Learned estimates of DFT results for possibly hypothetical materials:

film of AgCa on amorphous ZrO2, interfacial oxygen 4.5 nm⁻²
functional: ML-r2SCAN
remark: a learned potential made the glass; this method failed a lab check
effective work function: 3.6 eV

film of crystalline Nb3Ru on amorphous Al2O3
functional: ML-r2SCAN
remark: a learned potential made the glass; this method failed a lab check
effective work function: 4.1 eV

Fe3Mo on amorphous ZrO2
functional: ML-r2SCAN
remark: a learned potential made the glass; this method failed a lab check
effective work function: 4.2 eV

film of OsPt on amorphous HfO2
functional: ML-r2SCAN
remark: a learned potential made the glass; this method failed a lab check
effective work function: 4.8 eV

film of largely disordered MoTl on amorphous HfO2
functional: ML-r2SCAN
remark: a learned potential made the glass; this method failed a lab check
effective work function: 4.0 eV

film of crystalline AlW on amorphous ZrO2, interfacial oxygen 7 nm⁻²
functional: ML-r2SCAN
remark: a learned potential made the glass; this method failed a lab check
effective work function: 3.8 eV

Ta3Pd on amorphous SiO2
functional: ML-r2SCAN
remark: a learned potential made the glass; this method failed a lab check
effective work function: 4.2 eV

film of Rh3Fe on amorphous ZrO2
functional: ML-r2SCAN
remark: a learned potential made the glass; this method failed a lab check
effective work function: 4.7 eV

film of AlZr on amorphous Al2O3, interfacial oxygen 4.5 nm⁻²
functional: ML-r2SCAN
remark: a learned potential made the glass; this method failed a lab check
effective work function: 3.7 eV

film of largely disordered CdPt on amorphous ZrO2, interfacial oxygen 2 nm⁻²
functional: ML-r2SCAN
remark: a learned potential made the glass; this method failed a lab check
effective work function: 5.0 eV

film of PtSi on amorphous ZrO2, interfacial oxygen 7 nm⁻²
functional: ML-r2SCAN
remark: a learned potential made the glass; this method failed a lab check
effective work function: 4.4 eV

AuY on amorphous SiO2
functional: ML-r2SCAN
remark: a learned potential made the glass; this method failed a lab check
effective work function: 3.3 eV

film of largely disordered Pd on amorphous Al2O3
functional: ML-r2SCAN
remark: a learned potential made the glass; this method failed a lab check
effective work function: 5.3 eV

film of InRu on amorphous ZrO2
functional: ML-r2SCAN
remark: a learned potential made the glass; this method failed a lab check
effective work function: 4.0 eV

Nb3Be on amorphous HfO2
functional: ML-r2SCAN
remark: a learned potential made the glass; this method failed a lab check
effective work function: 3.7 eV

film of AuBa on amorphous ZrO2, interfacial oxygen 2 nm⁻²
functional: ML-r2SCAN
remark: a learned potential made the glass; this method failed a lab check
effective work function: 3.6 eV

film of La on amorphous Al2O3, interfacial oxygen 4.5 nm⁻²
functional: ML-r2SCAN
remark: a learned potential made the glass; this method failed a lab check
effective work function: 3.3 eV

film of crystalline Nb3Ta on amorphous HfO2
functional: ML-r2SCAN
remark: a learned potential made the glass; this method failed a lab check
effective work function: 3.8 eV

film of Ga3Cu on amorphous SiO2
functional: ML-r2SCAN
remark: a learned potential made the glass; this method failed a lab check
effective work function: 4.2 eV

film of Ru3V on amorphous ZrO2
functional: ML-r2SCAN
remark: a learned potential made the glass; this method failed a lab check
effective work function: 4.3 eV

film of Zr3Sr on amorphous Al2O3
functional: ML-r2SCAN
remark: a learned potential made the glass; this method failed a lab check
effective work function: 3.3 eV

film of Al3Tl on amorphous SiO2
functional: ML-r2SCAN
remark: a learned potential made the glass; this method failed a lab check
effective work function: 3.8 eV

film of crystalline Ta3Pd on amorphous ZrO2, interfacial oxygen 7 nm⁻²
functional: ML-r2SCAN
remark: a learned potential made the glass; this method failed a lab check
effective work function: 3.9 eV

film of crystalline Ag3Ir on amorphous ZrO2
functional: ML-r2SCAN
remark: a learned potential made the glass; this method failed a lab check
effective work function: 4.4 eV